Estimated by a model fitted to DFT

Within estimated HSE06, the complex formed by a Lu-for-Hf substitution and a N-for-O substitution in monoclinic HfO2 (space group P21/c) is found to have an association energy for neutral pair from neutral constituents (positive = bound) of 1.63 eV.